Machine-learning estimates, not calculations

Al2O3, Mn_i, q = +1, θ-phase / ML-predicted r2SCAN / diffusion barrier 0.36 eV
ordered zinc blende SiGe [F-43m, cubic], migration of the vanadium interstitial, charge state 0 / surrogate HSE06 / migration barrier 1.47 eV
InP, interstitial Se with charge 0, zinc-blende / estimated r2SCAN / diffusion barrier 0.89 eV
Cu2O [Pn-3m], +3 state of Ta interstitial, cuprite / ML-r2SCAN / diffusion barrier 0.84 eV
bixbyite In2O3, interstitial Se atoms carrying total charge +2 / ML-HSE06 / diffusion barrier 1.33 eV
ZnO [P63mc], P_O–V_O complex, q = +1, wurtzite / estimated r2SCAN / migration barrier 1.71 eV
ZnSe, -1 state of Br_i, zinc-blende / surrogate r2SCAN / migration barrier 0.87 eV
La2O3 [P-3m1], As(i)(+1), hexagonal / surrogate HSE06 / diffusion barrier 1.05 eV
GaSb [F-43m], interstitial Hf diffusion, zinc-blende, charge +1 / surrogate r2SCAN / migration enthalpy 1.67 eV
ZrO2, Be_Zr bound to a nearest-neighbour Zr vacancy in charge state -6, monoclinic / estimated r2SCAN / migration barrier 1.85 eV
SiC [F-43m], migration of interstitial nitrogen, 3C, charge +3 / ML-estimated HSE06 / diffusion barrier 2.9 eV
GaN, -3 state of the Mo_Ga–V_Ga complex, wurtzite / estimated r2SCAN / migration energy 2.43 eV